Calculated results with some random noise added

Q: What does approximate HSE06 give for Y occupying one Hf site and a single N atom replacing O on neighbouring sites in HfZrO4 (Pc) (an ordered alloy) (remark: N_O–Y_Hf(+1) is lower with its parts further apart)?
A: The ε(+2/+1) measured down from the conduction band edge is 3.74 eV.

Task: estimate the approximate HSE06 result for Ca on Zr's site next to Cl on O's site in baddeleyite (ZrO2).
Answer: defect-pair binding energy for Ca_Zr(-2) + Cl_O(+1) → Ca_Zr–Cl_O(-1) 1.35 eV

Task: estimate the approximate HSE06 result for a nearest-neighbor pair of a missing O atom and an Y atom occupying a Hf site in hafnon, HfSiO4.
Answer: pair binding energy at total charge -1 0.48 eV

Task: estimate the approximate HSE06 result for Ga substituting for Si in the first coordination shell of C substituting for Si in 4H-SiC.
Answer: E_B (neutral) 0.65 eV

Q: What does approximate r2SCAN give for Y hopping via vacancies in GaAs (F-43m) (zinc-blende, on Ga's site, paired with a vacancy of Ga, charge -3)?
A: The long-range migration barrier (in all three dimensions) is 2.33 eV.

Task: estimate the approximate HSE06 result for substitutional Ta on the Hf sublattice next to Zr in place of one Hf atom in polar orthorhombic HfO2 (remark: some electrons of Ta_Hf(-3) may be the host's own).
Answer: energy gain upon Ta_Hf(-3) + Zr_Hf(0) → Ta_Hf–Zr_Hf(-3) 0.13 eV

Q: What does approximate HSE06 give for interstitially diffusing Cu in the +1 charge state in Ga2O3 (C2/m) (β-phase)?
A: The migration enthalpy (along [0 1 0]) is 0.27 eV.

Q: What does approximate HSE06 give for Al occupying one Ga site directly beside a single N atom replacing O in InGaZnO4 (P2/m) (an ordered alloy) (remark: Al_Ga–N_O(+5) may not be converged; Al_Ga–N_O(+4) has rearranged away from the named sites; Al_Ga–N_O(+4) may not be converged)?
A: The transition level above valence band (+5/+4) is 0.01 eV.

Task: estimate the approximate HSE06 result for the first-neighbour pair formed by the Ca-on-Al substitution and a single Al vacancy in alpha-Al2O3 (remark: Ca_Al–v_Al(-4) may not be converged; Ca_Al–v_Al can rearrange into a lower defect; v_Al can rearrange into a lower defect).
Answer: complex binding energy, Ca_Al(-1) + v_Al(-3) → Ca_Al–v_Al(-4) -0.82 eV

Task: estimate the approximate HSE06 result for an O atom at an interstitial site beside interstitial H in bixbyite Y2O3.
Answer: defect-pair binding energy for H_i(+1) + O_i(-2) → H_i–O_i(-1) 1.3 eV

Task: estimate the approximate HSE06 result for one C atom in an interstitial position and Mg on the C sublattice on neighbouring sites in C (Fd-3m) (remark: Mg_C–C_i(0) has rearranged away from the named sites).
Answer: binding energy (positive if they attract) (between neutral defects) 4.91 eV

Q: What does approximate HSE06 give for the 1NN complex of La on the Zr sublattice with La occupying one Zr site in zircon (ZrSiO4)?
A: The energy lowering upon pairing, La_Zr(-1) + La_Zr(-1) → La_Zr–La_Zr(-2) is 0.1 eV.

Task: estimate the approximate HSE06 result for Ge on Al's site next to Ge on Al's site in w-AlN.
Answer: fixed-charge binding energy for Ge_Al(-1) + Ge_Al(+1) → Ge_Al–Ge_Al(0) 1.14 eV

Q: What does approximate HSE06 give for a nearest-neighbor pair of substitutional Nb on the Ti sublattice and Al in place of one Ti atom in rutile TiO2 (remark: sensitive to the host's soft mode)?
A: The binding energy (attraction positive) for Al_Ti(0) + Nb_Ti(+1) → Al_Ti–Nb_Ti(+1) is -0.23 eV.

Q: What does approximate HSE06 give for the -4 state of vacancy-assisted Zn on Ga sites (with V_Ga) in zinc-blende GaSb (remark: The guest and the vacancy have formal charges of one sign, so they may repel, and be kept together only by the definition)?
A: The energy barrier for diffusion (excluding formation) (in all three dimensions) is 1.65 eV.

Q: What does approximate HSE06 give for the C_Ga-Zn_Ga pair in wurtzite GaN (P63mc)?
A: The binding energy at E_F = mid-gap is 0.51 eV.

Q: What does approximate HSE06 give for a complex of a Pd_Si substitution and an extra, interstitial H atom in silicon?
A: The binding energy (positive if they attract) (between neutral defects) is 1.87 eV.

Task: estimate the approximate HSE06 result for the first-neighbour pair formed by substitutional Sn on the Si site and the F_i defect in low quartz (SiO2) (remark: Sn_Si–F_i can rearrange into a lower defect; F_i can rearrange into a lower defect).
Answer: binding energy for all-neutral constituents 0.32 eV

Q: What does approximate r2SCAN give for Si migration by the vacancy mechanism in TiN (Fm-3m) (rock-salt, on Ti's site, paired with a vacancy of Ti) (remark: The lowest form has the vacancy as far from the guest as the definition allows, so they may repel, and be kept together only by the definition)?
A: The hopping barrier for long-range diffusion (in all three dimensions) is 3.82 eV.

Task: estimate the approximate HSE06 result for P at an In site in zinc-blende InP.
Answer: CBM-referenced depth of ε(+1/0) 0.23 eV

Q: What does approximate r2SCAN give for Zn migration by the vacancy mechanism in Ti (P63/mmc) (hcp, on Ti's site, paired with a vacancy of Ti)?
A: The migration barrier (within the (0 0 1) plane) is 0.56 eV.

Task: estimate the approximate r2SCAN result for sulfur migration by the interstitial mechanism in SrTiO3 (I4/mcm) (tetragonal, charge 0).
Answer: migration energy (in all three dimensions) 0.25 eV

Task: estimate the approximate HSE06 result for substitutional Ga on the Ge sublattice in rutile GeO2 (P42/mnm).
Answer: transition level above valence band (0/-1) 0.39 eV

Task: estimate the approximate r2SCAN result for As in interstitial configuration carrying total charge -1 in fluorite CaF2.
Answer: activation energy for migration (within the (1 1 1) plane) 0.25 eV